Estimates, from a fitted model

Columns: ML-estimated band gap [eV]; ML-estimated volume per atom [Å³/atom]
Hg3AsSe4Cl (P63mc) = 2.1 26.5
Cs2SmEuS4 (cesium samarium europium sulfide) = 2.1 30.4
YO1.26Se0.14H0.2 = 4.0 14.65
Cu2FeSi0.9Sn0.1S4 = 2.0 18.35
BaSe0.04S0.96 = 3.7 32.6
Be4Sb3 (beryllium antimonide) = 0.66 17.81
Rb4MnSb2Cl12 = 2.6 30.0
Ni4Ge2H2O9 = 3.6 9.91
Zn0.1Cd0.9Se = 1.8 27.5
K2CsSiF7 = 9.3 16.70
NaBa4ScSe6 (sodium barium scandium selenide) = 2.4 30.1
CdGa1.5In0.5Se4 (cadmium gallium indium selenide) = 2.3 26.1
RbLa0.15Lu0.85Se2 (rubidium lanthanum lutetium selenide) = 3.1 29.9
Nd7S5.4O0.6Cl9 = 3.4 23.9
Bi0.2Sb0.8PbBrN2 = 1.7 21.9
La2MgCu1.96Ni0.04O6.03 = 1.5 11.95
Y2MnO4 = 3.8 13.93
RbV(AgS2)2 = 1.6 24.7
Zn0.46Hg0.54Te (zinc mercury telluride) = 0.61 30.9
MoSr2O5 (molybdenum strontium oxide) = 3.5 14.79
CdSiSb2 = 1.0 29.2
Bi0.8La0.2FeO3 (bismuth lanthanum iron oxide) = 2.1 12.68
V2Ba4Se6O21 = 2.9 16.03
Rb3Ta2AsSe11 = 1.5 29.1